Within ML-r2SCAN+rVV10, amorphous Hf37Nb36Zr22Ge5 oxide (remark: a learned potential made the glass) is found to have a ΔE_form of -3.28 eV per atom. glassy Fe43P38Si19 was studied in ML-r2SCAN meta-GGA (remark: a learned potential made the glass), where its ΔE_form equals -0.15 eV per atom. amorphous Fe83Si10Ti7 oxide was studied in ML-r2SCAN+rVV10 (remark: a learned potential made the glass), where its ΔE_form equals -2.27 eV per atom. glassy SiZrOxNy (Si:Zr = 94:6, O:N = 35:65) was studied in ML-r2SCAN+rVV10 (remark: a learned potential made the glass), where its ΔE_form equals -1.68 eV per atom. amorphous Si63P37 oxide was studied in ML-r2SCAN+rVV10 (remark: a learned potential made the glass), where its ΔE_form equals -2.68 eV per atom. Within ML-r2SCAN+rVV10, amorphous Y51Ge49 oxide (remark: a learned potential made the glass) is found to have a ΔE_form of -2.81 eV per atom. Within ML-r2SCAN+rVV10, amorphous Ti38Si27Nb19Al16 oxide (remark: a learned potential made the glass) is found to have a ΔE_form of -3.08 eV per atom. glassy SiAlOxNy (Si:Al = 98:2, O:N = 80:20) was studied in ML-r2SCAN+rVV10 (remark: a learned potential made the glass), where its ΔE_form equals -2.50 eV per atom. Within ML-r2SCAN+rVV10, glassy Ga0.41Zr0.35Zn0.24O1.555 (remark: a learned potential made the glass) is found to have a ΔE_form of -2.59 eV per atom. Within ML-r2SCAN+rVV10, glassy Ge5S46Se49 (remark: a learned potential made the glass) is found to have a ΔE_form of 0.07 eV per atom. Within ML-r2SCAN+rVV10, glassy Ta0.58Ga0.16Zr0.14Ge0.12O2.21 (remark: a learned potential made the glass) is found to have a ΔE_form of -2.83 eV per atom. Within ML-r2SCAN meta-GGA, melt-quenched amorphous Al5B11Co11Fe73 (remark: a learned potential made the glass) is found to have a ΔE_form of 0.04 eV per atom. Within ML-r2SCAN+rVV10, amorphous Ge33P10Te57 (remark: a learned potential made the glass) is found to have a ΔE_form of 0.09 eV per atom. Within ML-r2SCAN meta-GGA, melt-quenched amorphous Co45Fe37Si9Ta9 (remark: a learned potential made the glass) is found to have a ΔE_form of 0.00 eV per atom. Within ML-r2SCAN+rVV10, glassy Hf0.51Ta0.45Al0.04O2.205 (remark: a learned potential made the glass) is found to have a ΔE_form of -3.38 eV per atom. glassy In0.41Zn0.29Si0.3O1.505 was studied in ML-r2SCAN+rVV10 (remark: a learned potential made the glass), where its ΔE_form equals -2.14 eV per atom. Within ML-r2SCAN+rVV10, glassy Zn0.36P0.34Ge0.24In0.06O1.78 (remark: a learned potential made the glass) is found to have a ΔE_form of -2.03 eV per atom. glassy In32Se60Te8 was studied in ML-r2SCAN+rVV10 (remark: a learned potential made the glass), where its ΔE_form equals -0.44 eV per atom. amorphous In55Ga20Sn17Zn8 oxide was studied in ML-r2SCAN+rVV10 (remark: a learned potential made the glass), where its ΔE_form equals -1.80 eV per atom. Within ML-r2SCAN meta-GGA, melt-quenched amorphous B26Ta10Zr64 (remark: a learned potential made the glass) is found to have a ΔE_form of -0.13 eV per atom. Within ML-r2SCAN+rVV10, glassy Si0.71Mg0.22P0.07O1.815 (remark: a learned potential made the glass) is found to have a ΔE_form of -2.92 eV per atom. amorphous Zn68Ga17In15 oxide was studied in ML-r2SCAN+rVV10 (remark: a learned potential made the glass), where its ΔE_form equals -1.67 eV per atom. Within ML-r2SCAN+rVV10, amorphous W16Te84 (remark: a learned potential made the glass) is found to have a ΔE_form of 0.02 eV per atom. amorphous Al64Zr14La15Si7 oxide was studied in ML-r2SCAN+rVV10 (remark: a learned potential made the glass), where its ΔE_form equals -3.37 eV per atom.